Approximate values from a learned model.

orthorhombic PtNiCaO<sub>4</sub> in Imma
functional: ML-r²SCAN+U and HSE06
highest polar LO phonon frequency: 666 cm⁻¹